All results below come from a machine-learned surrogate that estimates what the named method would give; none is a calculation or measurement. Some random noise has been added.

For substitutional As on the Si site at the junction of ErSi and SiGe(001) (remark: an idealized interface), the ML-predicted r2SCAN segregation energy (negative when the best interface site is more stable than a site inside the semiconductor) is about -2.6 eV.
Note that the ML-predicted HSE06 neutral-state binding energy for the Fe interstitial directly beside an interstitial Li atom in germanium is 1.11 eV.
The ML-predicted r2SCAN data give the segregation energy per dopant atom for a substitutional Bi atom at the interface of MoIr3 (relaxed from COD 1523680) on SiGe(001) (remark: an idealized interface) as -1.4 eV.
The ML-predicted r2SCAN value of the minimum segregation energy (interface minus semiconductor interior, at the most favourable site) for interstitial Ti in the interfacial region of Au/SiGe(001) (remark: an idealized interface) is about -2.3 eV.
The entry for a vacancy left by a missing B atom and the Co_i defect in adjacent positions in the BAs (F-43m) lattice records the ML-predicted HSE06 defect-pair binding energy (all species neutral, positive for attraction) as 3.6 eV.
Checked the ML-predicted r2SCAN interfacial segregation energy for a single Ni interstitial located at the Si(001)/Ta2Si boundary (remark: an idealized interface) and got about -2.1 eV.
We report the ML-predicted r2SCAN interfacial segregation energy for Zn occupying one Si site at the junction of HfSn (relaxed from COD 2310242) and Si(001) (remark: an idealized interface) as -1.54 eV.
The ML-predicted r2SCAN+rVV10 value of the film-substrate work of separation (including relaxation, with the impurity remaining on the surface where it is more stable) for Ir(111) on HfO2(101) (tetragonal zirconia structure) with a sheet density of 2.2e14 Mn atoms per cm² trapped beneath the film (remark: this method failed a lab check: a work of adhesion's change between two substrates) is about 1.5 J/m².
In ML-predicted HSE06, the neutral complex binding energy associated with a pair of adjacent defects in monoclinic HfO2 comprising an extra Al atom between lattice sites and the Nb-on-Hf substitution is 0.1 eV.
